Machine-learning estimates for known or invented materials.

KRhS2 (P63/mmc) was studied in ML-HSE06, where its estimated min. direct gap equals 2.4 eV.
Within ML-r²SCAN, TaAuGe (R3) is found to have a TD of 234 K.